{"formula": "MnTe", "sg": "Fm3̄m", "xc": "ML-r²SCAN", "remark": "without LO-TO splitting", "ω_max(Γ) [cm⁻¹]": 124}
{"formula": "ordered Ba₀.₅Sr₁.₅Si", "sg": "Pmc2₁", "xc": "ML-r²SCAN", "remark": "without LO-TO splitting", "ω_max(Γ) [cm⁻¹]": 219}